- monoclinic SrGeP₂ (space group No. 15): ML-r2SCAN hole mass 1.33 m_e
- triclinic Ge₁₈H₁₄Cl₄As₂O₆ (space group No. 2): ML-r2SCAN+rVV10 hole mass 1.53 m_e
- orthorhombic AcScO₃ (space group No. 74): ML-r2SCAN, averaged at 300 K, over all directions mean hole mass 1.70 mₑ
- tetragonal Zn₄GeS₄Se (space group No. 82): ML-r2SCAN+rVV10 hole mass 0.78 m_e
- rhombohedral K₆Nd₂Ga₃Ge₄O₁₈ (space group No. 146): ML-r2SCAN hole mass 10.6 m_e
- rhombohedral TlSnBr₃ (space group No. 161): ML-r2SCAN+rVV10 hole mass 0.84 m_e
- tetragonal CrFeNi₄Sb₂O₁₂ (space group No. 121): ML-r2SCAN+U hole mass 6.9 m_e
- monoclinic Mg₃Y₂UN₆ (space group No. 12): ML-r2SCAN hole mass 1.54 m_e
- AlBr2Cl (space group Amm2): ML-r2SCAN+rVV10 hole mass 1.53 m_e
- orthorhombic KGaP₂Se₇ (space group No. 29): ML-r2SCAN hole mass 2.64 m_e
- trigonal MgTiSb₂F₁₂ (space group No. 143): ML-r2SCAN+rVV10 hole mass 4.1 m_e
- orthorhombic BaLiScSe₃ (space group No. 63): ML-r2SCAN+rVV10 hole mass 0.64 m_e
- GaSi2As (space group Pmn21): ML-HSE06 with spin-orbit coupling where it matters, averaged at 300 K, over all directions mean hole mass in HSE06 0.321 mₑ
- rhombohedral Ag₄Mn₃O₈ (space group No. 155): ML-r2SCAN+U hole mass 4.0 m_e
- orthorhombic Ag₂SiTe₃ (space group No. 36): ML-r2SCAN+rVV10 hole mass 0.59 m_e
- monoclinic Cs₂Cd₂S₃ (space group No. 12): ML-r2SCAN+rVV10 hole mass 1.38 m_e
- Na5PaS5 (space group C2/m): ML-r2SCAN hole mass 2.95 m_e
- SnTa2O6 (space group P21/m): ML-r2SCAN hole mass 1.94 m_e
- tetragonal Cs₂CaV₄O₁₂ (space group No. 123): ML-r2SCAN hole mass 4.1 m_e
- As3H3O3F4 (space group C2/c): ML-r2SCAN+rVV10 hole mass 3.6 m_e
- tetragonal Li₂ZnSnSe₄ (space group No. 121): ML-r2SCAN+rVV10 hole mass 0.85 m_e
- triclinic MgC₂₀N₂F₂₈ (space group No. 2): ML-r2SCAN+rVV10 hole mass 13.5 m_e
- Ba2Pd(TeO4)2 (space group C2/m): ML-r2SCAN hole mass 7.3 m_e
- MgGe2Br6 (space group C2/m): ML-r2SCAN+rVV10 hole mass 1.46 m_e
- monoclinic Ca₃Zn₂Cd₄Te₆Se₃ (space group No. 15): ML-r2SCAN+rVV10 hole mass 0.67 m_e
- NbW3(PO4)6 (space group P1): ML-r2SCAN hole mass 16.8 m_e
- triclinic GeSb₂Se₇ (space group No. 2): ML-r2SCAN+rVV10 hole mass 1.53 m_e
- monoclinic SnTi₂O₆ (space group No. 15): ML-r2SCAN hole mass 2.74 m_e
- orthorhombic Al₂BiSb (space group No. 33): ML-r2SCAN+rVV10 hole mass 0.40 m_e
- rhombohedral Ba₂SrZn₃Fe₃S₆O₃ (space group No. 148): ML-r2SCAN hole mass 12.1 m_e
- triclinic Rb₃CaBi₃PbCl₁₆ (space group No. 2): ML-r2SCAN+rVV10 hole mass 4.2 m_e
- BaLaAgSe3 (space group Cmcm): ML-r2SCAN+rVV10 hole mass 0.98 m_e